Estimated by a model fitted to DFT

At the surrogate HSE06 level, the F-on-As substitution and interstitial Li side by side in zinc-blende GaAs (remark: shallow levels aren't counted) shows a +1/-1 thermodynamic level (from VBM) of 0.88 eV.